Surrogate-model predictions

{"compound": "Pt(001) on Mo2C(101) (ζ-Fe2N structure)", "method": "surrogate r2SCAN+rVV10", "remark": "this method has passed no lab check, and failed one on pairs that react", "work of separation [J/m²]": 4.57}
{"compound": "Pm-3m LaCd(100) deposited on I4/mcm Ni2B(101)", "method": "surrogate r2SCAN+rVV10", "work of separation [J/m²]": 3.63}
{"compound": "P-3m1 Ta2C(0001) on P63/mmc Ta4AlC3(0001)", "method": "surrogate r2SCAN+rVV10", "work of separation [J/m²]": 6.45}
{"compound": "P4/mmm PdHg(101) on Pm-3m ScAl3(111)", "method": "surrogate r2SCAN+rVV10", "work of separation [J/m²]": 2.81}
{"compound": "C2/c Pd5B2(201) deposited on Pnma PbCl2(001)", "method": "surrogate r2SCAN+rVV10", "remark": "this method failed a lab check: work of separation", "work of separation [J/m²]": 0.85}
{"compound": "P4/mmm TlAlF4(001) deposited on P21/c Sr2B2O5(001)", "method": "surrogate r2SCAN+rVV10", "work of separation [J/m²]": 0.54}
{"compound": "Cmcm ScSi(010) deposited on P6/mmm LaZn5(10-10)", "method": "surrogate r2SCAN+rVV10", "work of separation [J/m²]": 2.31}
{"compound": "Im-3m Mo(110) deposited on P42/mnm IrO2(101)", "method": "surrogate r2SCAN+rVV10", "work of separation [J/m²]": 4.91}
{"compound": "P63/mmc Sr(10-10) deposited on Fm-3m CoSi2(110)", "method": "surrogate r2SCAN+rVV10", "work of separation [J/m²]": 2.29}
{"compound": "Fm-3m Cu(111) deposited on F-43m BeSe(111)A", "method": "surrogate r2SCAN+rVV10", "remark": "this method failed a lab check: work of separation", "work of separation [J/m²]": 1.18}
{"compound": "Fd-3m YIr2(111) deposited on I4/mmm Sr2ZnN2(001)", "method": "surrogate r2SCAN+rVV10", "remark": "this method failed a lab check: work of separation", "work of separation [J/m²]": 1.89}
{"compound": "P4/nmm LaCuOSe(100) deposited on Fm-3m Na2Te(110)", "method": "surrogate r2SCAN+rVV10", "work of separation [J/m²]": 0.58}